At the ML-r2SCAN+rVV10 level, Sn<sub>3</sub>Ir<sub>4</sub>Ge<sub>4</sub> (space group Immm) shows a shear elastic modulus of 65 GPa.

According to ML-r2SCAN, a dilute Ge solute in Rh (space group Fm-3m) has a solution energy E<sub>sol</sub> (elemental solute reference) of -0.8 eV.

At the ML-r2SCAN, quasi-harmonic to first order level, ZrTeO4 (space group C2/c) shows an average linear CTE at 300 K (r2SCAN) of 11 10⁻⁶/K.

According to ML-r2SCAN+rVV10, O<sub>14</sub>H<sub>12</sub>LiN<sub>8</sub> (space group P-1) has an effective mass of electrons of 15 m_e.